Estimates for ideal, clean interfaces

formula; functional; remark; work of separation [J m-2]
P21/m NbSe3(10-1) on Pnma ZrGe(001); surrogate r2SCAN+rVV10; -; 0.83
RuAl(110) deposited on MgTiO3(0001); surrogate r2SCAN+rVV10; this method failed a lab check: a work of adhesion's change between two substrates; 0.94
RuTe2(100) with a FeAl3Si2(100) overlayer; surrogate r2SCAN+rVV10; this method failed a lab check: work of separation; 1.4
PbTe(110) with a BaSe(100) overlayer; surrogate r2SCAN+rVV10; -; 0.44
TiC(100) with a Ti9Se2(100) overlayer; surrogate r2SCAN+rVV10; -; 3.75
MgAu(100) with a ThRh3(100) overlayer; surrogate r2SCAN+rVV10; -; 3.65
Cr(110) on InTaO4(−111) (wolframite structure); surrogate r2SCAN+rVV10; this method failed a lab check: a work of adhesion's change between two substrates; 2.37
K2SiF6(111) with a TaSi2(0001) overlayer; surrogate r2SCAN+rVV10; this method failed a lab check: work of separation; 0.36